Estimated by a model fitted to DFT

| Compound | Functional | Remark | Work of separation [J m⁻²] |
|---|---|---|---|
| cubic KMgF$_{3}$(100)/tetragonal Ca$_{4}$As$_{2}$O(001) stack | ML-r2SCAN+rVV10 | - | 0.7 |
| cubic LaMg(110)/orthorhombic RuB$_{2}$(110) stack | ML-r2SCAN+rVV10 | - | 3.41 |
| Pnma TiSi(110) on Pm-3m LaSn3(100) | ML-r2SCAN+rVV10 | - | 1.87 |
| orthorhombic CrB(010)/vacancy-ordered double perovskite Cs$_{2}$ZrCl$_{6}$(100) stack | ML-r2SCAN+rVV10 | this method failed a lab check: work of separation | 0.22 |
| α-Al(110)/rhombohedral Ge$_{4}$As$_{2}$Te$_{7}$(0001) stack | ML-r2SCAN+rVV10 | this method failed a lab check: work of separation | 0.61 |
| cubic BaTe (100)/tetragonal K2PtCl4 (001) interface | ML-r2SCAN+rVV10 | - | 0.18 |
| P4/mmm K2PtCl4(111) on Pnma LaAsTe(001) | ML-r2SCAN+rVV10 | - | 0.61 |
| Hf(0001) on MoSi2(101) (molybdenum disilicide structure) | ML-r2SCAN+rVV10 | this method has passed no lab check, and failed one on pairs that react | 4.19 |
| monoclinic MoO$_{2}$(10$\bar{1}$)/hexagonal SrPd$_{5}$(0001) stack | ML-r2SCAN+rVV10 | - | 1.74 |
| tetragonal PtS(112)/cubic LiCl(100) stack | ML-r2SCAN+rVV10 | - | 0.45 |
| tetragonal InGaP$_{2}$(100) [zincblende (110)]/tetragonal Si$_{3}$Ge(112) [diamond structure (110)] stack | ML-r2SCAN+rVV10 | - | 2.65 |
| P-3m1 PtSe2(0001) on C2/m TaAs2(20-1) | ML-r2SCAN+rVV10 | - | 0.61 |